A fitted model's guesses for known or invented materials (not simulated directly):

| formula | space group | theory | remark | highest zone-center phonon frequency [cm-1] |
|---|---|---|---|---|
| CsBe4(BO3)3 | #62 | ML-r²SCAN | without LO-TO splitting | 1466 |